# Surrogate-model predictions for real and hypothetical materials (not simulated directly)

ML-r²SCAN predicts that Zr2Pd on 4H-SiC(0001) has an interface energy E<sub>int</sub> of 1.03 J/m^2. ML-r²SCAN predicts that HfRh3 on 6H-SiC(0001) has an interface energy E<sub>int</sub> of 0.90 J/m^2. ML-r²SCAN predicts that the CoSn<sub>2</sub>/GaP(100) interface has an interface energy E<sub>int</sub> of 0.78 J/m^2. ML-r²SCAN gives the Ta<sub>2</sub>Si/BP(001) interface an interface energy E<sub>int</sub> of 1.78 J/m^2. ML-r²SCAN predicts that HfC on GaSb(110) has an interface energy E<sub>int</sub> of 0.94 J/m^2. ML-r²SCAN gives Ti2Ga3 on 6H-SiC(0001) an interface energy E<sub>int</sub> of 1.62 J/m^2. ML-r²SCAN predicts that ZrMo2 on Ge(001) has an interface energy E<sub>int</sub> of 0.09 J/m^2. ML-r²SCAN predicts that the Lu/Si(100) interface, with segregated W has an interface energy E<sub>int</sub> of -1.08 J/m^2. ML-r²SCAN predicts that the VRh/Si(110) interface, with segregated Se has an interface energy E<sub>int</sub> of -0.46 J/m^2. ML-r²SCAN gives the PdSn<sub>3</sub>/ZnO(000-1) interface an interface energy E<sub>int</sub> of 0.88 J/m^2. ML-r²SCAN predicts that the La<sub>2</sub>Ni<sub>3</sub>/F-terminated diamond(100) interface has an interface energy E<sub>int</sub> of -3.40 J/m^2. ML-r²SCAN predicts that the Hf<sub>2</sub>Ga<sub>3</sub>/AlSb(001) interface has an interface energy E<sub>int</sub> of 1.00 J/m^2. ML-r²SCAN gives the Ag/GaN(10-10) interface an interface energy E<sub>int</sub> of 1.83 J/m^2. ML-r²SCAN gives the FeAs/InGaAs<sub>2</sub>(110) interface an interface energy E<sub>int</sub> of 1.24 J/m^2. ML-r²SCAN predicts that the NbRh<sub>3</sub>/GaAs(110) interface has an interface energy E<sub>int</sub> of 0.66 J/m^2. ML-r²SCAN gives the Zr<sub>2</sub>Pd/H-terminated diamond(110) interface an interface energy E<sub>int</sub> of 0.69 J/m^2.